Approximate values: calculated results with some random noise added.

We report the approximate HSE06 hybrid DFT metastable charge-state transition level (0/−1) referenced to the VBM for a complex of O-site F and an In vacancy in c-In2O3 as 1.95 eV.
With approximate r2SCAN meta-GGA, the complex binding energy ((La_{Hf}–Mg_{Hf})^{0} formed from La_{Hf}^{-1} + Mg_{Hf}^{+1}, > 0 is attractive) for a complex of Hf-site La and Hf-site Mg in ferroelectric orthorhombic HfO2 (remark: the host may rearrange around Mg_Hf(+1)) is about 0.96 eV.
The E_m in the (0 1 0) plane (upper bound) obtained with approximate r2SCAN meta-GGA for Br migration by the interstitial mechanism in HfZrO4 (Pc, ordered ferroelectric, charge -1) (remark: In r2SCAN a form with the displaced host atom further from the guest, or the host further rearranged, lies up to 0.6 eV below the lowest compact form) is 1.2 eV.
For Pt with Sn in solid solution (700 K), approximate r2SCAN meta-GGA gives the ΔG_seg at grain boundaries as -0.16 eV.
System: Cl migration by the vacancy mechanism in Ga2O3 (C2/m, β-phase, on O's site, paired with a vacancy of O, charge +3) (remark: The guest and the vacancy have formal charges of one sign, so they may repel, and be kept together only by the definition); functional: approximate HSE06 hybrid DFT; barrier to migration in the [0 1 0] direction: about 1.33 eV.
Within the approximate HSE06 hybrid DFT approximation, the charge-state transition level (+1/0) under the CBM for a complex of Hf-site Ti and Hf-site Y in zircon-type HfSiO4 takes the value 6.53 eV.
The table lists the approximate HSE06 + spin-orbit coupling valence band lineup (GaAs0.875Sb0.125 measured from Ge) for the GaAs0.875Sb0.125–Ge heterointerface, strained to GaAs (110) as -0.44 eV.
Note that the approximate r2SCAN meta-GGA impurity segregation energy (interface minus bulk In0.5Al0.5P) for Sn replacing Al, Ga or In at the interface of In0.5Al0.5P grown on (001) In0.5Ga0.5P (0.78×10¹⁴ per cm²) is about -0.03 eV.
The entry for Sr in Ru at 400 K records the approximate r2SCAN meta-GGA lowest site segregation energy ΔE_seg as about -2.5 eV.
Using approximate r2SCAN meta-GGA, we find that the impurity segregation energy (interface minus bulk InP) for Sn in place of Ga or In at the interface of In0.5Ga0.5As on InP(001) (0.72×10¹⁴ per cm²) is -0.20 eV.
With the approximate r2SCAN+rVV10 with HSE06 band edges functional, the valence band lineup (Lu2WO6 measured from ZrO2) for Lu2WO6(001) (P2/c) on ZrO2(100) (P42/nmc) works out to about 0.09 eV.
Q: What is the approximate HSE06 hybrid DFT energy barrier for three-dimensional migration for migration of the Ni interstitial in zinc-blende BN (neutral charge state)? A: 1.16 eV.
Note that the approximate r2SCAN+rVV10 with HSE06 band edges n-type barrier height for Fd-3m ZrMo2(110) on P42/mnm TiO2(100) (remark: this method failed a lab check: a barrier's change between two metals on one substrate) is about 0.59 eV.
